Machine-learning estimates, not calculations

Q: What does ML-r2SCAN meta-GGA give for Ge migration by the interstitial mechanism in SnO2 in P42/mnm (rutile, charge +4)?
A: The migration barrier is 0.5 eV.

Q: What does ML-estimated HSE06 hybrid DFT give for I migration by the vacancy mechanism in HfO2 in P21/c (monoclinic, on O's site, paired with a vacancy of O, charge +3)?
A: The migration barrier is 2.73 eV.

Q: What does ML-estimated r2SCAN meta-GGA give for Ta migration by the interstitial mechanism in TiO2 in I41/amd (anatase, charge +2)?
A: The migration barrier is 1.44 eV.

Task: estimate the ML-estimated HSE06 hybrid DFT result for vacancy-assisted diffusion of substitutional Se on O sites in α-quartz GeO2 (2+ charge state).
Answer: migration barrier 3.01 eV

Task: estimate the surrogate r2SCAN meta-GGA result for vacancy-assisted diffusion of substitutional Se on O sites in zircon-type HfSiO4 (neutral charge state).
Answer: migration barrier 4.24 eV

Task: estimate the ML-r2SCAN meta-GGA result for N_i migration in zincblende CdTe (neutral charge state).
Answer: migration barrier 0.82 eV

Task: estimate the surrogate HSE06 hybrid DFT result for Zr_i migration in diamond-cubic Si (1+ charge state).
Answer: migration barrier 2.43 eV

Q: What does ML-r2SCAN meta-GGA give for La migration by the vacancy mechanism in TiN in Fm-3m (rock-salt, on N's site, paired with a vacancy of N)?
A: The migration barrier is 3.68 eV.

Task: estimate the ML-r2SCAN meta-GGA result for Ge_i migration in orthorhombic YF3 (4+ charge state).
Answer: migration barrier 2.08 eV

Q: What does surrogate HSE06 hybrid DFT give for Mn_i migration in corundum Al2O3 (4+ charge state)?
A: The migration barrier is 3.57 eV.

Task: estimate the ML-r2SCAN meta-GGA result for Bi_i migration in zincblende GaP (1+ charge state).
Answer: migration barrier 1.12 eV

Q: What does ML-predicted r2SCAN meta-GGA give for vacancy-assisted diffusion of substitutional Sc on Zn sites in zincblende ZnTe (1- charge state)?
A: The migration barrier is 1.38 eV.

Task: estimate the ML-estimated r2SCAN meta-GGA result for interstitial vanadium diffusion in bulk 2H-MoS2 (1+ charge state).
Answer: migration barrier 1.14 eV

Q: What does estimated r2SCAN meta-GGA give for interstitial vanadium diffusion in fluorite-type CaF2 (5+ charge state)?
A: The migration barrier is 2.46 eV.

Q: What does ML-estimated r2SCAN meta-GGA give for Sc_i migration in tetragonal SrTiO3 (3+ charge state)?
A: The migration barrier is 1.53 eV.

Task: estimate the ML-HSE06 hybrid DFT result for Mg_i migration in 3C-SiC (2+ charge state).
Answer: migration barrier 2.46 eV

Q: What does ML-estimated r2SCAN meta-GGA give for Ni migration by the interstitial mechanism in ZrO2 in P42/nmc (tetragonal, charge +2)?
A: The migration barrier is 2.04 eV.

Q: What does ML-HSE06 hybrid DFT give for Ag migration by the interstitial mechanism in AlN in P63mc (wurtzite, charge 0)?
A: The migration barrier is 0.61 eV.

Q: What does ML-estimated r2SCAN meta-GGA give for interstitial vanadium diffusion in wurtzite ZnO (1+ charge state)?
A: The migration barrier is 1.01 eV.

Q: What does surrogate HSE06 hybrid DFT give for Ga_i migration in orthorhombic Si2N2O (3+ charge state)?
A: The migration barrier is 0.77 eV.

Task: estimate the surrogate r2SCAN meta-GGA result for vacancy-assisted diffusion of substitutional W on In sites in zincblende InP (2- charge state).
Answer: migration barrier 1.97 eV

Q: What does ML-r2SCAN meta-GGA give for Hf migration by the interstitial mechanism in BAs in F-43m (zinc-blende, charge +4)?
A: The migration barrier is 2.72 eV.

Task: estimate the surrogate r2SCAN meta-GGA result for As migration by the interstitial mechanism in Sc2O3 in Ia-3 (bixbyite, charge +1).
Answer: migration barrier 1.45 eV

Q: What does ML-HSE06 hybrid DFT give for vacancy-assisted diffusion of substitutional P on Ge sites in diamond-cubic Ge (2- charge state)?
A: The migration barrier is 1.21 eV.

Task: estimate the estimated HSE06 hybrid DFT result for Ta_i migration in tetragonal SnO (5+ charge state).
Answer: migration barrier 1.48 eV

Task: estimate the ML-HSE06 hybrid DFT result for As_i migration in cuprite Cu2O (1- charge state).
Answer: migration barrier 0.73 eV

Task: estimate the ML-estimated r2SCAN meta-GGA result for Ti migration by the interstitial mechanism in BeO in P63mc (wurtzite, charge +2).
Answer: migration barrier 1.3 eV

Task: estimate the ML-estimated r2SCAN meta-GGA result for vacancy-assisted diffusion of substitutional B on Ti sites in hcp Ti.
Answer: migration barrier 1.05 eV

Task: estimate the ML-predicted HSE06 hybrid DFT result for As_i migration in garnet Y3Al5O12 (1- charge state).
Answer: migration barrier 0.96 eV

Task: estimate the ML-r2SCAN meta-GGA result for In_i migration in β-Si3N4 (3+ charge state).
Answer: migration barrier 0.14 eV

Task: estimate the ML-r2SCAN meta-GGA result for Pt migration by the interstitial mechanism in ZrSiO4 in I41/amd (zircon-type, charge +2).
Answer: migration barrier 1.06 eV

Task: estimate the ML-r2SCAN meta-GGA result for Mn migration by the vacancy mechanism in GaSb in F-43m (zinc-blende, on Ga's site, paired with a vacancy of Ga, charge -1).
Answer: migration barrier 1.52 eV